Machine-learning estimates, not calculations

ML-estimated r2SCAN+rVV10 run on Ni(111) on NbSi2(11−21) (C40 structure) (remark: this method has passed no lab check, and failed one on pairs that react) finished: interface separation energy = 4.41 J/m^2
ML-estimated r2SCAN+rVV10 run on cubic AcH2(111) on top of L12 Ni3Si(111) finished: work of separation per unit area = 2.38 J/m^2